# Predictions of a model fitted to DFT for real and hypothetical materials (not calculations)

RbNaMo$_3$O$_{10}$ (Pnma, No. 62); ML-DFT (r2SCAN); estimated band gap: 3.11 eV
SnO$_2$-Ga$_2$O$_3$-ZnO-ZrO$_2$ glass (16.8 mol% ZnO, 11.7 mol% Ga$_2$O$_3$ and 3.4 mol% ZrO$_2$, balance SnO$_2$); ML-r2SCAN+rVV10 (remark: a learned potential made the glass); formation energy: -1.83 eV/atom
a-Sn$_{0.9}$P$_{0.1}$O$_{2.05}$/SiGe$_3$ gate stack; ML-r2SCAN with hybrid band edges (remark: a learned potential made the glass; this method failed a lab check); electron barrier: -0.81 eV
KHg2AlTe4 (P3121); ML-hybrid DFT (HSE06); electronic permittivity: 7.59
Zr$_{15}$O$_8$ (P31m, No. 157); ML-DFT (r2SCAN); shear modulus: 88 GPa
anhydrous magnesium oxalate(001) surface (P2$_1$/c, No. 14), from the bulk band edges; ML-DFT (r2SCAN); ionization potential: 8.04 eV
tungstia (P-1, No. 2), neutral W monovacancy, W-rich chemical potentials; ML-DFT (r2SCAN); defect formation energy: 13.69 eV
BL Sb$_3$Te$_4$; ML-r2SCAN+rVV10 (remark: this method failed a lab check); work of separation: 0.353 J/m²
ScAlV$_3$S$_{16}$ (Pmma, No. 51), neutral Sc monovacancy, Sc-rich chemical potentials; ML-DFT (r2SCAN); defect formation energy: 6.45 eV
ZrNi$_2$Ge$_2$ (I4/mmm, No. 139); ML-DFT (r2SCAN); plasma frequency: 4.85 eV
Pd$_2$In (C2/m, No. 12); ML-DFT (r2SCAN); resistivity at 300 K: 7.0 μΩ cm
Pb$_2$(SSe$_3$)(SSe$_4$) (Cm, No. 8), evaluated at temperature T = 300 K; ML-DFT (r2SCAN); isotopically pure lattice thermal conductivity: 0.41 W/(m K)
MoGa7As16 (P321); ML-DFT (r2SCAN); energy of formation: -0.17 eV per atom
SrSnO3/SrZrO3 on KTaO3(001); an ML model of a dielectric-dependent hybrid + spin-orbit coupling (remark: this method failed a lab check); hole barrier from the first layer into the second: -0.23 eV
TiCrCo$_2$(111) surface (P4/mmm, No. 123); ML-DFT (r2SCAN); work function: 4.10 eV
amorphous Hf71Nb15B14 oxide; ML-r2SCAN+rVV10 (remark: a learned potential made the glass); Young's modulus: 126 GPa
Sc5SiAgSe3O8 (C2); ML-DFT (r2SCAN); electronic permittivity: 7.04
Ge$_{28}$S$_{40}$Te$_{32}$ glass; ML-DFT (r2SCAN) (remark: a learned potential made the glass); static dielectric constant: 11.7
Eu deposited on AlGaN$_2$(000-1); ML-DFT (r2SCAN); interface energy: -0.03 J/m²
BaAgSb(11-20)/In$_2$Si$_2$O$_7$(010) junction; ML-r2SCAN+rVV10 (remark: this method failed a lab check); work of separation: 1.55 J/m²
HfZrRh2Bi2 (Pm); ML-DFT (r2SCAN); electronic permittivity: 18.0
Au$_6$GaS$_2$(20-1) surface (P2$_1$/m, No. 11); ML-DFT (r2SCAN); adsorption energy of H by r2SCAN: -0.09 eV
monolayer SnS$_2$ supported on TaSe$_2$; ML-r2SCAN+rVV10; unrelaxed work of separation: 0.24 J/m²
junction between Si$_{0.6875}$Ge$_{0.25}$Sn$_{0.0625}$ and Ge$_{0.28125}$Si$_{0.71875}$ on GaAs(110); ML-HSE06 + spin-orbit coupling (remark: this method failed a lab check); electron barrier from the first layer into the second: -0.06 eV